Within ML-r2SCAN+rVV10, amorphous Si69B19Mg12 oxynitride with 42% N (remark: a learned potential made the glass) is found to have a formation energy per atom of -2.03 eV atom⁻¹.